Values estimated by a neural network for possibly hypothetical materials (not simulated directly).

B6As (10-11)/ZnTe (110) by ML-r2SCAN+rVV10 with HSE06 band edges → Ev(film) - Ev(substrate) -0.66 eV
Mo (110)/scheelite-type PbWO4 (101) interface by ML-r2SCAN+rVV10 with HSE06 band edges → Schottky barrier height for electrons 1.41 eV
monoclinic Si5As2 [#12] by ML-r2SCAN → modulus of rigidity 42.7 GPa
amorphous SiO2/HfO2 with a mixed-oxide dipole layer (50% La, 50% V) by ML-r2SCAN (remark: a learned potential made the glass; this method failed a lab check; the HfO2 is largely crystalline) → change in threshold voltage -0.386 V
orthorhombic NbZrN3 [#20] by ML-PBEsol → modulus of rigidity 125 GPa
Ca4Ag2In [R-3m] by ML-r2SCAN → predicted electronic band gap 0.00 eV
AuSbTeS6 [P-31c] by ML-HSE06 → predicted electronic band gap 0.42 eV
tetragonal Li3AsO4 [#121] by ML-HSE06 → electronic dielectric constant 2.65
triclinic NiAlO3 [#2] by ML-HSE06, on the structure from r2SCAN+U → electronic dielectric constant 5.55
orthorhombic Hf16Li2H30N6O9 [#19] by ML-r2SCAN+rVV10 → hole effective mass mp* 2.66 m₀
CaZn2As2 [P4/mmm], (001) surface, from the bulk band edges by ML-r2SCAN+rVV10 → E_vac − E_VBM 3.23 eV
cubic NbFeSrHgO6 [#216] by ML-PBE0 → ε(0) 97